Surrogate-model predictions

We ran surrogate r2SCAN+rVV10 on titanium nitride (100) on strontium hydride chloride (001) (remark: this method failed a lab check: work of separation) and found that its work of separation is 0.45 J/m2.
We ran surrogate r2SCAN+rVV10 on lutetium(10-11) on niobium arsenide (101) and found that its work of separation is 3.94 J/m2.
We ran surrogate r2SCAN+rVV10 on Pd₂₀Te₇(01-12) on YPt₃(100) and found that its work of separation is 2.83 J/m2.
We ran surrogate r2SCAN+rVV10 on a strontium(111) coating on molybdenum trioxide (100) (remark: this method failed a lab check: a work of adhesion's change between two substrates) and found that its work of separation is 4.33 J/m2.
We ran surrogate r2SCAN+rVV10 on Mn₅Ge₃(10-10) on MgPd(110) and found that its work of separation is 2.27 J/m2.
When SrN₆(001) on PtGeSe(100) is calculated with surrogate r2SCAN+rVV10, the work of separation is 0.56 J/m2.
We ran surrogate r2SCAN+rVV10 on CuAu(101) on Te₂SO₇(010) (remark: this method failed a lab check: work of separation) and found that its work of separation is 0.35 J/m2.
We ran surrogate r2SCAN+rVV10 on palladium monogermanide (111) on iron platinum (001) and found that its work of separation is 3.88 J/m2.
We ran surrogate r2SCAN+rVV10 on P63/mmc Co(10-11) on I4/mcm TiSb2(112) and found that its work of separation is 3.04 J/m2.
When hafnium disilicide (010) on Cu₃Au(100) is calculated with surrogate r2SCAN+rVV10, the work of separation is 4.39 J/m2.
We ran surrogate r2SCAN+rVV10 on Cr₅B₃(112) on barium zinc oxysulfide (001) (remark: this method failed a lab check: work of separation) and found that its work of separation is 1.65 J/m2.
When palladium(111) on rhombohedral gallium oxide (01-12) is calculated with surrogate r2SCAN+rVV10 (remark: this method failed a lab check: work of separation), the work of separation is 1.77 J/m2.
When Pd₄Se(001) on thorium(100) is calculated with surrogate r2SCAN+rVV10, the work of separation is 4.68 J/m2.
We ran surrogate r2SCAN+rVV10 on Pm-3m HoTl(110) on P21/c Pd7Se2(10-1) and found that its work of separation is 3.13 J/m2.
When iridium(110) on NdPt₂(110) is calculated with surrogate r2SCAN+rVV10, the work of separation is 4.7 J/m2.
When rhombohedral indium monoselenide (0001) on calcium sulfate (001) is calculated with surrogate r2SCAN+rVV10, the work of separation is 0.23 J/m2.
When tantalum carbide (100) on magnesium selenide (100) is calculated with surrogate r2SCAN+rVV10 (remark: this method failed a lab check: work of separation), the work of separation is 0.64 J/m2.
When V₃B₂(100) on zinc monoarsenide (001) is calculated with surrogate r2SCAN+rVV10 (remark: this method failed a lab check: work of separation), the work of separation is 2.81 J/m2.
When molybdenum diboride (01-12) on yttrium fluoride (010) is calculated with surrogate r2SCAN+rVV10 (remark: this method failed a lab check: work of separation), the work of separation is 0.67 J/m2.
When scandium nitride (100) on vanadium pentoxide (001) is calculated with surrogate r2SCAN+rVV10, the work of separation is 1.09 J/m2.
When indium nitride (10-10) on V₂MoO₈(010) is calculated with surrogate r2SCAN+rVV10, the work of separation is 1.47 J/m2.
When R-3m Sb(0001) on Fd-3m PrPt2(111) is calculated with surrogate r2SCAN+rVV10, the work of separation is 1.82 J/m2.
When 4H silicon carbide (0001)A on beryllium carbide (111) is calculated with surrogate r2SCAN+rVV10, the work of separation is 3.62 J/m2.
We ran surrogate r2SCAN+rVV10 on Ti₂GaN(0001) on molybdenum monocarbide (10-10) and found that its work of separation is 6.72 J/m2.
When beryllium fluoride (01-11) on copper indium diselenide (110) is calculated with surrogate r2SCAN+rVV10, the work of separation is 0.5 J/m2.
We ran surrogate r2SCAN+rVV10 on gold(100) on strontium sulfide (100) (remark: this method failed a lab check: work of separation) and found that its work of separation is 1.01 J/m2.
We ran surrogate r2SCAN+rVV10 on hafnium(10-11) on tin dioxide (101) (remark: this method failed a lab check: work of separation) and found that its work of separation is 6.1 J/m2.
When TiW(100) [bcc (100)] on iron monostannide (0001) is calculated with surrogate r2SCAN+rVV10, the work of separation is 3.91 J/m2.
When C2/m Ti8Se3(001) on Fm-3m Cu(110) is calculated with surrogate r2SCAN+rVV10, the work of separation is 2.78 J/m2.
When strontium(10-10) on lanthanum oxyfluoride (101) is calculated with surrogate r2SCAN+rVV10 (remark: this method failed a lab check: work of separation), the work of separation is 0.76 J/m2.
When strontium orthotitanate (001) on silicon(110) is calculated with surrogate r2SCAN+rVV10, the work of separation is 1.28 J/m2.
When Na(110) on NaTaO3(001) (orthorhombic perovskite structure) is calculated with surrogate r2SCAN+rVV10 (remark: this method failed a lab check: a work of adhesion's change between two substrates), the work of separation is 0.78 J/m2.